Source of all values: a machine-learned model estimating the named method's output, not calculations or measurements. Some random noise has been added.

The predicted minimum segregation energy (interface minus semiconductor interior, at the most favourable site) for Ga substituting for Si at the plane of contact between a-Ti0.8B0.2O1.63N0.18 and SiGe(100) (remark: an idealized interface; a learned potential made the glass), using estimated DFT-r2SCAN, is about 0.4 eV.
Next is interstitial Nb placed at the Pd-on-Si(111) interface (remark: an idealized interface), where estimated DFT-r2SCAN puts the segregation energy (dopant energy at the best interface site minus that inside the semiconductor) at -2.1 eV.
Density functional theory with estimated DFT-r2SCAN puts the bulk-to-interface segregation energy for Cr at an interstitial site at the interface of SiGe(110) with an overlayer of Cd (hcp) (remark: an idealized interface) at -0.7 eV.
Property: pair dissociation energy (energy needed to split the neutral pair into isolated neutral defects); system: the nearest-neighbour configuration of one Co atom in place of a host Mo atom and the P-on-Se substitution in 1L-MoSe2; estimated DFT-HSE06 value: 1.3 eV.
For a Na interstitial paired with a Zn interstitial in zinc-blende boron nitride, the complex binding energy for neutral defects (isolated defects minus complex) expected from estimated DFT-HSE06 is about 2.29 eV.
Method: estimated DFT-r2SCAN; property: energy of segregation (dopant at the optimal interface site minus dopant in the semiconductor); structure: Te on a host lattice site at the GdSi2/Ge(111) interface (remark: an idealized interface); value: -3.0 eV.
Estimated DFT-HSE06 puts the neutral-interstitial binding energy for one Pd atom in an interstitial position trapped by a single Sb4V defect in diamond cubic silicon (Fd-3m, cubic) at 1.3 eV.
Applied to a vacant silicon site next to interstitial palladium (Va_Si–Pd_i) in zinc-blende Si0.5Ge0.5 (ordered alloy structure), estimated DFT-HSE06 gives the binding energy Eb for neutral pair from neutral constituents (isolated defects minus complex) as 2.98 eV.
Going by estimated DFT-HSE06, the pair binding energy for neutral defects (isolated defects minus complex) for a defect pair of an Ag substitutional on Sn and a Co interstitial in α-tin(II) oxide (P4/nmm) should be about 2.1 eV.
Density functional theory with estimated DFT-HSE06 puts the pair binding energy (neutral defects, > 0 is attractive) for Ba on Ge's site next to interstitial Cr in zinc-blende SiGe (F-43m, an ordered alloy) at about 2.33 eV.
Method: estimated r2SCAN+rVV10; property: relaxed film-substrate work of separation; structure: a layer of Al(001) on a substrate of ζ-Fe2N-structured Mo2C(110) with 1.0e15 N atoms per square centimetre sandwiched between them (remark: this method has passed no lab check, and failed one on pairs that react); value: 2.7 J/m².
Estimated DFT-r2SCAN predicts the interfacial work of separation (both surfaces relaxed, impurity retained by the one that binds it more strongly) for TiN(001)/rock salt-structured HfC(001) with 11.7 atoms/nm² of Cr between film and substrate (remark: not checked against measurements) to be 2.6 J/m².
Question: For a single Pt interstitial located at the Si(110)/CaGe boundary (remark: an idealized interface), what is the segregation energy (negative when the best interface site is more stable than a site inside the semiconductor) in estimated DFT-r2SCAN? Answer: -2.3 eV.
In the estimated DFT-HSE06 description of an interstitial cobalt atom paired with a gold dopant on an aluminum site in alpha-Al2O3, the binding energy (positive if they attract) (between neutral defects) is 6.2 eV.
With the estimated DFT-HSE06 functional, the total vacancy-dopant binding energy for a vacant site bordered by two In and two P in substitutional positions in diamond cubic Si (Fd-3m) (remark: all defects neutral) works out to 6.2 eV.
With the estimated DFT-r2SCAN functional, the separation energy per unit area (after relaxation, impurity kept on the side that minimizes the energy) for the Ce(001)/anti-CdI2-structured Ta2C(01-11) junction incorporating P at 11.5 atoms per nm² (remark: not checked against measurements) works out to about 2.04 J/m².
Applied to As occupying one Si site sitting between the HfN film and the SiGe(110) surface (remark: an idealized interface), estimated DFT-r2SCAN gives the dopant segregation energy (best interface site relative to the semiconductor interior, negative if the interface is preferred) as about -1.8 eV.
